Neural-network predictions for possibly hypothetical materials (not first-principles results)

Crystal, Symmetry, System, Method, Remark, Result
amorphous Al31Si31Ta27P11 oxide, -, -, ML-r²SCAN, a learned potential made the glass, DC dielectric constant 7.03
Cd2CeBa2Rb4F16, C2/m, -, ML-r²SCAN, -, static dielectric constant ε0 9.3
Cs2PbSi, P-42c, Al on Si's site, ML-HSE06, further charges may be stable, E(−1/0) - E_VBM 0.81 eV
amorphous Si91B9 oxynitride with 20% N, -, -, ML-r2SCAN+rVV10, a learned potential made the glass, formation energy -2.47 eV atom⁻¹
amorphous Sc65Si35 oxynitride with 11% N, -, -, an ML model of a learned potential, -, volumetric mass density 3.38 g/cm3
Zr2Ir intermetallic, I4/mcm, (101) facet, ML-RPBE, -, ΔE_O (RPBE) -2.92 eV
RbMnCr2O8 (rubidium manganese chromium oxide), P-1, "Rb_Cr + Cr_Rb antisite pair, charge: 0", ML-r²SCAN, -, ΔE for site exchange of a nearby atom pair 5.32 eV
melt-quenched amorphous Ca/La-doped SiO2 (14 cation % Ca and 7 cation % La), -, -, ML-r2SCAN+rVV10, a learned potential made the glass, Young modulus 66 GPa
Ag2W2O7 (silver ditungstate), Cmce, -, ML-evGW0, -, predicted band gap 3.76 eV
Mn2CuZn3 intermetallic, P4332, (311) facet, ML-r²SCAN, -, DFT-r2SCAN adsorption energy of atomic hydrogen -0.51 eV
Si4B7P9S, C2/c, -, ML-HSE06, -, ion-clamped dielectric constant 8.6
amorphous Sb17Se50Te33, -, -, ML-r2SCAN with HSE06's shift, a learned potential made the glass; this method failed a lab check, predicted Tauc gap 0.80 eV